Machine-learning estimates, not calculations

beryllium selenide (110) (F-43m) on top of Sr<sub>3</sub>GeO(100) (Pnma) was studied in ML-estimated r2SCAN+rVV10, where its work of separation (WoS) equals 0.81 J/m2.
Within ML-estimated r2SCAN+rVV10, P4/nmm PbClF(001) on R-3m Ba3Nb2O8(01-12) is found to have a work of separation (WoS) of 0.48 J/m2.